According to ML-r2SCAN meta-GGA, the (102) surface of Mo3Zr2Sn4 (P41212) has a work function of 4.26 eV.
According to ML-r2SCAN meta-GGA, a (21-30) slab of Ag2Hf (P6_3/mmc) has a work function of 4.19 eV.
At the ML-r2SCAN meta-GGA level, a (001) slab of ZnRu2V (P4/mmm) shows a work function of 4.16 eV.
According to ML-r2SCAN meta-GGA, a (001) slab of ordered Ni8Te0.5S0.5Ru2 (Amm2) has a work function of 4.68 eV.
According to ML-r2SCAN meta-GGA, a (131) slab of AgCa (Cmcm) has a work function of 2.98 eV.
According to ML-r2SCAN meta-GGA, a (150) slab of Ga4PdCa (Cmcm) has a work function of 3.88 eV.
At the ML-DFT (PBEsol) level, the (120) surface of BaMgAg2Zn (Imm2) shows a work function of 3.11 eV.
At the ML-r2SCAN meta-GGA level, the (111) surface of MgGa3 (Pm-3m) shows a work function of 3.95 eV.
According to ML-r2SCAN meta-GGA, the (100) surface of Fe13Ge2 (P-1) has a work function of 4.26 eV.
At the ML-r2SCAN meta-GGA level, the (111) surface of SnTe3 (P4/nmm) shows a work function of 4.68 eV.
According to ML-r2SCAN meta-GGA, a (021) slab of Zn3O2 (C222_1) has a work function of 4.36 eV.
At the ML-r2SCAN meta-GGA level, a (114) slab of VIr5Si2 (Immm) shows a work function of 5.08 eV.
At the ML-r2SCAN meta-GGA level, the (001) surface of Bi2O2(AsO4) (P21/c) shows a work function of 6.23 eV.
At the ML-DFT (PBEsol) level, the (0001) surface of ErRuRh4Au4 (P63mc) shows a work function of 5.01 eV.
At the ML-r2SCAN meta-GGA level, the (010) surface of La2V2Ge3 (Cmmm) shows a work function of 2.31 eV.
According to ML-r2SCAN meta-GGA, the (221) surface of Ca3Mg2In (Cmmm) has a work function of 3.17 eV.